Estimated by a model fitted to DFT

Within ML-r²SCAN+rVV10, hexagonal Ru(10$\bar{1}$0) covered by AlB2-type ThNi$_{2}$(0001) is found to have a work of separation (WoS) of 4.8 J/m^2. Within ML-r²SCAN+rVV10, Pnma Ni3B(001) on Im-3m Li(100) is found to have a work of separation (WoS) of 2.78 J/m^2. Fm-3m YP(100) on R-3m TlErS2(0001) was studied in ML-r²SCAN+rVV10 (remark: this method failed a lab check: work of separation), where its work of separation (WoS) equals 0.32 J/m^2. Within ML-r²SCAN+rVV10, P4/mbm Mo3B2(100) on P-3m1 Ag2F(01-11) is found to have a work of separation (WoS) of 2.6 J/m^2.